Estimates from a network trained on simulations for possibly hypothetical materials (not simulated directly).

Q: What does ML-r2SCAN+U shifted to the HSE06 gap give for Ca2Ge3O8 (P-1)?
A: The maximum theoretical PV efficiency for a 0.5-micrometer-thick absorber (direct absorption only) is 0.0 %.

Task: estimate the ML-r2SCAN+rVV10 shifted to the HSE06 gap result for Si14H12Cl2As2 (P21/c).
Answer: maximum theoretical PV efficiency for a 0.5-micrometer-thick absorber (direct absorption only) 6.8 %

Q: What does ML-r2SCAN shifted to the HSE06 gap give for SrLaAl3O7 (Cmm2)?
A: The maximum theoretical PV efficiency for a 0.5-micrometer-thick absorber (direct absorption only) is 0.0 %.

Q: What does ML-r2SCAN shifted to the HSE06 gap give for Ba6Co(CN2)2N3 (P21212)?
A: The maximum theoretical PV efficiency for a 0.5-micrometer-thick absorber (direct absorption only) is 22.9 %.